ML estimates for known or invented materials (not first-principles results)

[ML-r²SCAN] MnVSi₈RuW in #162, neutral point defect v_W, tungsten-rich environment: formation energy = 2.81 eV
[ML-PBE0] Sc₂Ca₂O₅ in #46: low-frequency dielectric constant = 15.7
[ML-HSE06] non-crystalline Se₀.₅₈Sb₀.₂₅As₀.₁₇ (remark: a learned potential made the glass): predicted energy gap excluding band tails = 1.90 eV
[ML-r2SCAN+rVV10] non-crystalline Si-C (28 at.% C, balance Si, density 2.572 g/cm³) (remark: a learned potential made the glass): elastic modulus = 175 GPa
[ML-r2SCAN+rVV10] PbCs₂Te₅(001) slab in #140, from the bulk band edges: valence band maximum below the vacuum level = 3.83 eV
[ML-r²SCAN] Al₂GaCuO₅ in #31: me* = 0.49 mₑ
[ML-HSE06] NiTeO₄ in #14: optical dielectric constant = 4.27
[ML-r²SCAN] amorphous HfO₂/crystalline NbAlC₂ interface (remark: a learned potential made the glass): unrelaxed W_sep = 2.75 J/m^2
[ML-r2SCAN+rVV10 with HSE06 band edges] CuPd (110) in contact with InTaO₄ (1̄11): electron Schottky barrier = 2.33 eV
[an ML model of a learned potential] amorphous Sb38Se62: mass density (ρ) = 5.18 g cm⁻³
[ML-r²SCAN] amorphous Si60Al26La14 oxynitride with 36% N (remark: a learned potential made the glass): formation energy = -2.36 eV atom⁻¹
[ML-r²SCAN] InLiOS in #216: electronic part of the relative permittivity at the r²SCAN level = 5.04